Predictions of a model fitted to DFT for real and hypothetical materials (not calculations)

| compound | space group | method | result |
|---|---|---|---|
| K3Rh2S4 | C2/m | ML-r2SCAN | ω_p 1.41 eV |
| intermetallic ZrCrGa | Pnma | ML-r2SCAN | ω_p 2.10 eV |
| intermetallic RaSn2 | P-3m1 | ML-r2SCAN | ω_p 1.00 eV |
| Tl4SnTe2Se | I4/mcm | ML-r2SCAN+rVV10 | ω_p 0.66 eV |
| intermetallic Hf2Mn3Fe | R-3m | ML-r2SCAN | ω_p 2.80 eV |
| intermetallic ZrNiIn5 | P4/mmm | ML-r2SCAN | ω_p 4.91 eV |
| ScNiPtGa | C2/m | ML-r2SCAN | ω_p 3.98 eV |
| intermetallic BaTi11Mo3Ir5 | Cmcm | ML-r2SCAN | r2SCAN plasma frequency 2.43 eV |
| IrNi2 | Immm | ML-r2SCAN, from the Fermi surface | average plasma frequency 5.67 eV |
| yttrium nitride (Y2N) | R-3m | ML-r2SCAN | ω_p 2.84 eV |
| ZnSb2Ir2Au3 | I4/mmm | ML-r2SCAN+rVV10 | ω_p 5.15 eV |
| intermetallic Sc2Nb3Sn2 | R3m | ML-r2SCAN | ω_p 2.31 eV |
| Hf4Cu2Tc3W3 | P63/mmc | ML-r2SCAN, from the Fermi surface | average plasma frequency 2.91 eV |
| Pd3S2 | C2/c | ML-r2SCAN | ω_p 2.81 eV |
| NbTc4Si3 | I4/mcm | ML-r2SCAN | ω_p 2.66 eV |
| thulium magnesium nickel germanide (TmMgNi2Ge2) | P-3m1 | ML-r2SCAN | ω_p 5.08 eV |